Estimates for ideal, clean interfaces

Q: What does ML-estimated r²SCAN+rVV10 give for R-3m As(0001) on Cmcm InVO4(010) (remark: this method failed a lab check: work of separation)?
A: The work of separation is 0.5 J/m².

Q: What does ML-estimated r²SCAN+rVV10 give for an In (001)/Nb3Si (100) junction?
A: The work of separation is 2.4 J/m².

Task: estimate the ML-estimated r²SCAN+rVV10 result for a Zr5Al3C (10-10)/HoRh (110) junction.
Answer: work of separation 3.1 J/m²

Q: What does ML-estimated r²SCAN+rVV10 give for a Mo (110)/La2O2S (01-11) junction (remark: this method failed a lab check: work of separation)?
A: The work of separation is 1.4 J/m².